# Neural-network predictions for known or invented materials

Ba2YInS5 (space group Cmc21), at 300 K by ML-r2SCAN+rVV10 -> phonon frequency below which 90% of the heat is carried 113 cm-1
AgAlTeF₂ (space group P4/mmm), at 300 K by ML-DFT (r2SCAN) -> phonon frequency below which 90% of the heat is carried 286 cm-1
AlBr2 (space group C2/m), at 300 K by ML-r2SCAN+U+rVV10 -> phonon frequency below which 90% of the heat is carried 127 cm-1
GeGaP (space group P4/nmm), at 300 K by ML-DFT (r2SCAN) -> phonon frequency below which 90% of the heat is carried 130 cm-1
Tm₅Lu₃O₁₂ (thulium lutetium oxide) (space group R3̄), at 300 K by ML-DFT (r2SCAN) -> phonon frequency below which 90% of the heat is carried 98 cm-1
lanthanum sesquioxide (La₂O₃) (space group P3̄m1), at 300 K by ML-DFT (r2SCAN) -> phonon frequency below which 90% of the heat is carried 248 cm-1
orthorhombic silver aluminium oxide, at 300 K by ML-DFT (r2SCAN) -> phonon frequency below which 90% of the heat is carried 388 cm-1
KTlB₂Cl₈ (space group P4/m), at 300 K by ML-r2SCAN+rVV10 -> phonon frequency below which 90% of the heat is carried 178 cm-1
Mg₅TiMnHgTe₈ (space group P2₁), at 300 K by ML-DFT (r2SCAN) -> phonon frequency below which 90% of the heat is carried 69.3 cm-1
Ba4Zn3F14 (space group P-62m), at 300 K by ML-DFT (r2SCAN) -> phonon frequency below which 90% of the heat is carried 153 cm-1
Mg₃MnO₄ (magnesium manganese oxide) (space group P2/c), at 300 K by ML-DFT (r2SCAN) -> phonon frequency below which 90% of the heat is carried 325 cm-1
CuVF₆ (copper vanadium fluoride) (space group P1̄), at 300 K by ML-r2SCAN+U -> phonon frequency below which 90% of the heat is carried 261 cm-1